Estimated by a model fitted to DFT

Task: estimate the estimated r2SCAN+rVV10 result for trigonal SrMg2N2(0001) with a t-ZrO2(101) overlayer.
Answer: work of separation (WoS) 1.82 J/m2

Task: estimate the estimated r2SCAN+rVV10 result for orthorhombic LaGaO3(110) with a trigonal Ta2C(01-11) overlayer (remark: this method failed a lab check: work of separation).
Answer: work of separation (WoS) 2 J/m2

Task: estimate the estimated r2SCAN+rVV10 result for Fm-3m ThN(100) on P63/mmc Ti3AlC2(0001).
Answer: work of separation (WoS) 2.33 J/m2

Q: What does estimated r2SCAN+rVV10 give for cubic ThN(100) with a rhombohedral Sb(0001) overlayer?
A: The work of separation (WoS) is 1.16 J/m2.

Q: What does estimated r2SCAN+rVV10 give for K2NiF4-type Ba2ZrS4(001) with a monoclinic ScNbO4(110) overlayer?
A: The work of separation (WoS) is 0.81 J/m2.

Q: What does estimated r2SCAN+rVV10 give for R-3m KLaO2(0001) on P63/mmc LaSeF(10-12)?
A: The work of separation (WoS) is 0.4 J/m2.

Task: estimate the estimated r2SCAN+rVV10 result for Pm-3m AuZn(100) on P63/mmc Er(10-11).
Answer: work of separation (WoS) 3.41 J/m2

Task: estimate the estimated r2SCAN+rVV10 result for antifluorite Rh2P(111) with a ζ-Fe2N-type W2C(101) overlayer.
Answer: work of separation (WoS) 3.85 J/m2

Task: estimate the estimated r2SCAN+rVV10 result for cubic SrHg(111) with a monoclinic MoO2(10-1) overlayer.
Answer: work of separation (WoS) 1.94 J/m2

Task: estimate the estimated r2SCAN+rVV10 result for Fm-3m Rh(111) on Pm-3n Nb3Sn(110).
Answer: work of separation (WoS) 5.44 J/m2

Q: What does estimated r2SCAN+rVV10 give for hexagonal WN(0001) with an orthorhombic Cu2SnTe3(101) overlayer?
A: The work of separation (WoS) is 2.45 J/m2.

Task: estimate the estimated r2SCAN+rVV10 result for the Ti-terminated Ti5Si3(10−11)–Pt(111) interface (remark: this method has passed no lab check, and failed one on pairs that react).
Answer: interfacial cleavage energy 5.42 J/m2

Task: estimate the estimated r2SCAN+rVV10 result for cubic LaN(100) with a γ-Ni(100) overlayer (remark: this method failed a lab check: work of separation).
Answer: work of separation (WoS) 1.9 J/m2

Q: What does estimated r2SCAN+rVV10 give for orthorhombic Ni2Si(101) with a hexagonal MnAs(10-10) overlayer?
A: The work of separation (WoS) is 2.41 J/m2.

Task: estimate the estimated r2SCAN+rVV10 result for Fm-3m Rb2SnCl6(100) on Pm-3m Ca3SnO(110).
Answer: work of separation (WoS) 1.48 J/m2

Task: estimate the estimated r2SCAN+rVV10 result for cubic HfC(100) with a cubic HfN(100) overlayer.
Answer: work of separation (WoS) 4.45 J/m2